Calculated results with some random noise added

We ran approximate DFT-HSE06 on the C_O-F_i complex in monoclinic zirconium(IV) oxide in P21/c, monoclinic (remark: C_O–F_i(-1) can rearrange into a lower defect; the host may rearrange around C_O–F_i(-1); C_O–F_i can rearrange into a lower defect) and found that its (3-/1-) charge transition level below the CBM is 1.76 eV.
When the F_O-N_O complex in monoclinic hafnium(IV) oxide in P21/c, monoclinic is calculated with approximate DFT-HSE06, the (0/3+) charge transition level below the CBM is 3.98 eV.
We ran approximate DFT-HSE06 on the Mg_Al-N_O complex in alpha-aluminum(III) oxide and found that its (1+/2+) charge transition level below the CBM is 6.82 eV.
When the Ca_Y-V_Y complex in cubic yttrium sesquioxide in Ia-3, cubic is calculated with approximate DFT-HSE06 (remark: Ca_Y–v_Y(+2) can rearrange into a lower defect; the host may rearrange around Ca_Y–v_Y(+2); the host may rearrange around Ca_Y–v_Y(+1)), the (1+/2+) charge transition level below the CBM is 5.48 eV.
When N on O's site next to a vacancy of O in α-quartz SiO2 in P3221 is calculated with approximate DFT-HSE06 (remark: N_O–v_O(0) has rearranged away from the named sites), the (1-/0) charge transition level below the CBM is 2.03 eV.
We ran approximate DFT-HSE06 on a B_N center in h-boron nitride in P63/mmc, hexagonal (remark: B_N(+1) may not be converged) and found that its donor ionization energy (0/1+) is 4.85 eV.
We ran approximate DFT-HSE06 on the Mg_Cu-V_O complex in cubic red copper oxide (Cu2O) in Pn-3m, cubic (remark: Mg_Cu–v_O(0) has rearranged away from the named sites) and found that its (1-/0) charge transition level below the CBM is -0.08 eV.
We ran approximate DFT-HSE06 on the P_N-V_N complex in gallium mononitride (GaN) and found that its (1-/0) charge transition level below the CBM is -0.21 eV.
When the O_N-Zr_Al complex in aluminium nitride (AlN) is calculated with approximate DFT-HSE06, the (2-/1-) charge transition level below the CBM is -0.08 eV.
When the Au_Si-Li_i complex in elemental silicon (Si) is calculated with approximate DFT-HSE06, the donor ionization energy (0/1+) is 0.41 eV.